Estimates for ideal, clean interfaces

an orthorhombic MoGe2 (101)/vacancy-ordered double perovskite Cs2ZrCl6 (100) stack was studied in ML-r2SCAN+rVV10 (remark: this method failed a lab check: work of separation), where its work of separation equals 0.34 J/m².
Within ML-r2SCAN+rVV10, P63/mmc Re(0001) on Pm-3m NdHg(100) is found to have a work of separation of 3.18 J/m².
Within ML-r2SCAN+rVV10, a trigonal Zr5Te6 (10-11)/cubic CoAl (110) stack is found to have a work of separation of 1.28 J/m².
Within ML-r2SCAN+rVV10, a CrB-type TaB (010)/hexagonal NbSi2 (10-10) stack is found to have a work of separation of 4.67 J/m².
Within ML-r2SCAN+rVV10, P4/mmm TaRu(101) on Fm-3m KH(110) (remark: this method failed a lab check: work of separation) is found to have a work of separation of 1.26 J/m².
a hexagonal Dy (10-11)/cubic KCl (100) stack was studied in ML-r2SCAN+rVV10 (remark: this method failed a lab check: work of separation), where its work of separation equals 0.35 J/m².
Within ML-r2SCAN+rVV10, a cubic Laves phase LuIr2 (100)/tetragonal TaP (001) stack is found to have a work of separation of 4.59 J/m².
a B2 PrCd (100)/orthorhombic HfSi (110) stack was studied in ML-r2SCAN+rVV10, where its work of separation equals 2.49 J/m².
Within ML-r2SCAN+rVV10, a trigonal Ni2In3 (0001)/MgCu2-type HfMo2 (110) stack is found to have a work of separation of 3.38 J/m².
Within ML-r2SCAN+rVV10, Im-3m K(100) on I4/mmm In(001) is found to have a work of separation of 0.8 J/m².
a tetragonal Ti5Se4 (110)/full-Heusler Co2FeAl (110) stack was studied in ML-r2SCAN+rVV10, where its work of separation equals 1.99 J/m².
Within ML-r2SCAN+rVV10, a bct In (101)/orthorhombic BiVO4 (001) stack (remark: this method failed a lab check: work of separation) is found to have a work of separation of 0.62 J/m².